Al2O3 with a TlY metal gate
functional: ML-r2SCAN
remark: a learned potential made the glass; this method failed a lab check
effective gate work function φ_m,eff: 3.43 eV

La7MgFe7Si15 [Cmmm], neutral Si vacancy, Si-rich
functional: ML-r2SCAN
formation energy E_f: 1.18 eV

RbCoZrS3 [P21/m], Rb self-interstitial (Rb_i)
functional: ML-HSE06
remark: further charges may be stable
trap level E_t − E_v (+1/0): 1.37 eV

OsSb [P63/mmc], (0001) surface
functional: ML-r2SCAN
surface formation energy: 1.33 J/m^2

Ti9InCoTe8Se6 [P3m1]
functional: ML-optB86b-vdW
E_f: -0.86 eV atom⁻¹

distrontium silicate [Cmc21], Si self-interstitial (Si_i), at the chemical potential limit most favorable to the defect
functional: ML-r2SCAN with HSE06 band edges
remark: further charges may be stable
midgap formation energy: 4.36 eV

ScSiS3 [P-31m], F on S's site
functional: ML-r2SCAN with HSE06 band edges
remark: further charges may be stable
trap level E_t − E_v (0/-1): 2.11 eV

NbC(001) covered by Ti(0001)
functional: ML-r2SCAN+rVV10
remark: this method failed a lab check
work of interfacial separation per unit area: 4.00 J/m^2

LaRu2 on Ge(110)
functional: ML-r2SCAN
interfacial energy γ: -1.35 J/m^2

AlP0.375As0.625/GaP0.25As0.75 grown on GaAs(001)
functional: ML-HSE06+SOC
remark: this method failed a lab check
band offset VBM(AlAs0.625P0.375) − VBM(GaAs0.75P0.25): -0.64 eV

ordered Ba0.5Ca0.5O [P-1], (011)-oriented surface
functional: ML-r2SCAN+rVV10
ionization potential (IP): 3.25 eV

YZrTi2O6 [P1]
functional: ML-r2SCAN+U
shear modulus G: 72 GPa